# ML estimates for real and hypothetical materials

Q: What does ML-DFT (r2SCAN) give for La2Pt2Ru [#15]?
A: The plasma frequency ω_p is 2.42 eV.

Task: estimate the ML-DFT (r2SCAN) result for a (010)-oriented surface of InRaF5 [#15] (from the bulk band edges).
Answer: IP 8.63 eV

Q: What does ML-r2SCAN+rVV10 give for Na2LiTc2AgBr12 [#160]?
A: The m_h* is 4.2 m_e.

Task: estimate the ML-DFT (r2SCAN) result for Y3Zn2Al4 [#12].
Answer: plasma frequency ω_p 3.80 eV